# Properties predicted by machine learning for known or invented materials

## LaY0.25Al0.75O3/LaGaO3 heterojunction, strained to KTaO3 (001)
an ML model of a dielectric-dependent hybrid + SOC results
remark: this method failed a lab check
valence band offset (first layer relative to the second layer): 0.02 eV

## PbTiO3/La0.5Y0.5ScO3 on SrTiO3(001)
an ML model of a dielectric-dependent hybrid + SOC results
remark: this method failed a lab check
valence band offset (first layer relative to the second layer): 1.10 eV

## β-AlGaO3/β-Al0.25In0.25Ga1.5O3 heterojunction, strained to β-AlGaO3 (010)
an ML model of a dielectric-dependent hybrid + SOC results
remark: this method failed a lab check
valence band offset (first layer relative to the second layer): -0.07 eV

## KNbO3/PbSnO3 heterojunction, strained to BaTiO3 (001)
an ML model of a dielectric-dependent hybrid + SOC results
remark: this method failed a lab check
valence band offset (first layer relative to the second layer): -0.39 eV

## β-Al0.75Ga1.25O3/β-Al1.5Ga0.5O3 on β-Ga2O3(001)
an ML model of a dielectric-dependent hybrid + SOC results
remark: this method failed a lab check
valence band offset (first layer relative to the second layer): 0.23 eV

## β-AlGa0.75In0.25O3/β-Ga1.75In0.25O3 heterojunction, strained to β-Al0.5Ga1.5O3 (001)
an ML model of a dielectric-dependent hybrid + SOC results
remark: this method failed a lab check
valence band offset (first layer relative to the second layer): -0.16 eV

## BiGaO3/Sr0.5Ca0.5Zr0.25Sn0.75O3 heterojunction, strained to Ca0.5Sr0.5SnO3 (001)
an ML model of a dielectric-dependent hybrid + SOC results
remark: this method failed a lab check
valence band offset (first layer relative to the second layer): 1.53 eV

## CaHfO3/Ba0.5Sr0.5Hf0.5Ge0.5O3 on Ba0.5Ca0.5Sn0.75Ti0.25O3(001)
an ML model of a dielectric-dependent hybrid + SOC results
remark: this method failed a lab check
valence band offset (first layer relative to the second layer): -0.01 eV

## Ag0.5Na0.5TaO3/PbTiO3 heterojunction, strained to SrTiO3 (001)
an ML model of a dielectric-dependent hybrid + SOC results
remark: this method failed a lab check
valence band offset (first layer relative to the second layer): -0.68 eV

## SrTi0.5Hf0.5O3/AgSb0.25Nb0.75O3 heterojunction, strained to K0.5Na0.5Ta0.5Nb0.5O3 (001)
an ML model of a dielectric-dependent hybrid + SOC results
remark: this method failed a lab check
valence band offset (first layer relative to the second layer): -0.76 eV

## β-Al0.75In0.25GaO3/β-In0.5Ga1.5O3 on β-Ga2O3(001)
an ML model of a dielectric-dependent hybrid + SOC results
remark: this method failed a lab check
valence band offset (first layer relative to the second layer): -0.16 eV

## BaZrO3/Pb0.5Ba0.5HfO3 heterojunction, strained to PbHfO3 (001)
an ML model of a dielectric-dependent hybrid + SOC results
remark: this method failed a lab check
valence band offset (first layer relative to the second layer): -0.80 eV

## β-Al0.25In0.5Ga1.25O3/β-Al1.5In0.25Ga0.25O3 heterojunction, strained to β-Al0.5Ga1.5O3 (010)
an ML model of a dielectric-dependent hybrid + SOC results
remark: this method failed a lab check
valence band offset (first layer relative to the second layer): 0.37 eV

## KSbO3/Ba0.5Pb0.5Hf0.25Ti0.75O3 heterojunction, strained to NdScO3 (001)
an ML model of a dielectric-dependent hybrid + SOC results
remark: this method failed a lab check
valence band offset (first layer relative to the second layer): -0.96 eV

## LaScO3/SrSn0.75Ti0.25O3 on SrTiO3(001)
an ML model of a dielectric-dependent hybrid + SOC results
remark: this method failed a lab check
valence band offset (first layer relative to the second layer): 0.56 eV

## KTa0.5Sb0.5O3/SrZrO3 on NdScO3(001)
an ML model of a dielectric-dependent hybrid + SOC results
remark: this method failed a lab check
valence band offset (first layer relative to the second layer): -0.04 eV

## Ba0.5Sr0.5HfO3/Ba0.5Pb0.5TiO3 on PbZrO3(001)
an ML model of a dielectric-dependent hybrid + SOC results
remark: this method failed a lab check
valence band offset (first layer relative to the second layer): -1.14 eV

## La0.5Bi0.5Sc0.5Y0.5O3/Pb0.5Sr0.5SnO3 heterojunction, strained to KTaO3 (001)
an ML model of a dielectric-dependent hybrid + SOC results
remark: this method failed a lab check
valence band offset (first layer relative to the second layer): 0.48 eV

## La0.5Bi0.5InO3/Ba0.5Sr0.5TiO3 on SrGeO3(001)
an ML model of a dielectric-dependent hybrid + SOC results
remark: this method failed a lab check
valence band offset (first layer relative to the second layer): 0.76 eV

## PbTiO3/K0.5Ag0.5Ta0.75Sb0.25O3 on SrTiO3(001)
an ML model of a dielectric-dependent hybrid + SOC results
remark: this method failed a lab check
valence band offset (first layer relative to the second layer): 1.12 eV

## KTa0.25Sb0.75O3/AgNbO3 on KTa0.75Sb0.25O3(001)
an ML model of a dielectric-dependent hybrid + SOC results
remark: this method failed a lab check
valence band offset (first layer relative to the second layer): -1.22 eV

## La0.5Y0.5Al0.5In0.5O3/KNbO3 on LaGaO3(001)
an ML model of a dielectric-dependent hybrid + SOC results
remark: this method failed a lab check
valence band offset (first layer relative to the second layer): -0.19 eV

## β-AlGa0.75In0.25O3/β-In0.5Al1.5O3 heterojunction, strained to β-Al1.25Ga0.75O3 (001)
an ML model of a dielectric-dependent hybrid + SOC results
remark: this method failed a lab check
valence band offset (first layer relative to the second layer): 0.08 eV

## SrSn0.25Ti0.75O3/AgNbO3 on SrTiO3(001)
an ML model of a dielectric-dependent hybrid + SOC results
remark: this method failed a lab check
valence band offset (first layer relative to the second layer): -0.92 eV